formula	space group	theory	birefringence value (Δn) at λ = 589 nm
Mg3Zn(OH)6Cl2	Pm, monoclinic	ML-r2SCAN+rVV10 shifted to the HSE06 gap	0.017